Estimates for ideal, clean interfaces

{"formula": "tetragonal Hf3Ge2(110)/orthorhombic NiSi(111) interface", "xc": "ML-predicted r2SCAN+rVV10", "work of separation [J/m²]": 4.11}
{"formula": "tetragonal CoPt(001)/trigonal Ti2O(01-11) interface", "xc": "ML-predicted r2SCAN+rVV10", "work of separation [J/m²]": 4.14}
{"formula": "orthorhombic Mo2C(010)/body-centered tetragonal In(101) interface", "xc": "ML-predicted r2SCAN+rVV10", "work of separation [J/m²]": 2.63}
{"formula": "tetragonal ZrSiSe(001)/orthorhombic ZnSiN2(100) interface", "xc": "ML-predicted r2SCAN+rVV10", "remark": "this method failed a lab check: work of separation", "work of separation [J/m²]": 0.54}
{"formula": "rhombohedral Ni3C(10-14)/cubic Mo3Ge(100) interface", "xc": "ML-predicted r2SCAN+rVV10", "work of separation [J/m²]": 4.81}
{"formula": "hexagonal TaSi2(10-10)/cubic V3Si(100) interface", "xc": "ML-predicted r2SCAN+rVV10", "work of separation [J/m²]": 4.9}
{"formula": "SiO2(001) [I-42d]/tetragonal Ga2AsP(001) [zincblende (100)] interface", "xc": "ML-predicted r2SCAN+rVV10", "work of separation [J/m²]": 1.11}
{"formula": "cubic CoGa(110)/tetragonal YSi2(103) interface", "xc": "ML-predicted r2SCAN+rVV10", "work of separation [J/m²]": 2.34}
{"formula": "CsCl-type YbIn(111)/cubic ZrB12(111) interface", "xc": "ML-predicted r2SCAN+rVV10", "work of separation [J/m²]": 3.63}
{"formula": "hexagonal TiB2(0001)/tetragonal Ba4As2O(101) interface", "xc": "ML-predicted r2SCAN+rVV10", "remark": "this method failed a lab check: work of separation", "work of separation [J/m²]": 1.76}
{"formula": "I4/mmm SrGa4(112) on Fm-3m PbS(100)", "xc": "ML-predicted r2SCAN+rVV10", "remark": "this method failed a lab check: work of separation", "work of separation [J/m²]": 0.78}
{"formula": "tetragonal TiAl(001)/C15 NdMg2(100) interface", "xc": "ML-predicted r2SCAN+rVV10", "work of separation [J/m²]": 2.79}
{"formula": "Pnma SrRuO3(010) on Pca21 CoAsS(010)", "xc": "ML-predicted r2SCAN+rVV10", "remark": "this method failed a lab check: work of separation", "work of separation [J/m²]": 1.76}
{"formula": "C15 ScNi2(111)/orthorhombic PdGe(101) interface", "xc": "ML-predicted r2SCAN+rVV10", "work of separation [J/m²]": 3.33}
{"formula": "Im-3m W(110) on I-42d AgAlS2(110)", "xc": "ML-predicted r2SCAN+rVV10", "remark": "this method failed a lab check: work of separation", "work of separation [J/m²]": 2.18}
{"formula": "Pnma PtSi(100) on Fm-3m ThN(110)", "xc": "ML-predicted r2SCAN+rVV10", "work of separation [J/m²]": 3.01}
{"formula": "cubic LaRu2(100)/tetragonal NbP(001) interface", "xc": "ML-predicted r2SCAN+rVV10", "work of separation [J/m²]": 3.99}
{"formula": "cubic CoGa(110)/monoclinic TiO(001) interface", "xc": "ML-predicted r2SCAN+rVV10", "work of separation [J/m²]": 2.41}
{"formula": "tetragonal Ti4O5(100)/rock-salt ThP(100) interface", "xc": "ML-predicted r2SCAN+rVV10", "work of separation [J/m²]": 1.68}
{"formula": "tetragonal TiAl(101)/orthorhombic Ta5B6(010) interface", "xc": "ML-predicted r2SCAN+rVV10", "work of separation [J/m²]": 4.93}
{"formula": "hexagonal AuSn(10-11)/cubic FeCo(110) interface", "xc": "ML-predicted r2SCAN+rVV10", "work of separation [J/m²]": 2.88}
{"formula": "trigonal Ta2C(0001)/cubic YMg(100) interface", "xc": "ML-predicted r2SCAN+rVV10", "work of separation [J/m²]": 2.91}
{"formula": "Re(0001) on LaAlO3(10−10) (rhombohedral perovskite structure)", "xc": "ML-predicted r2SCAN+rVV10", "remark": "this method failed a lab check: a work of adhesion's change between two substrates", "work of separation [J/m²]": 1.2}
{"formula": "CsCl-type NdCd(110)/tetragonal Zr5Te4(100) interface", "xc": "ML-predicted r2SCAN+rVV10", "work of separation [J/m²]": 1.26}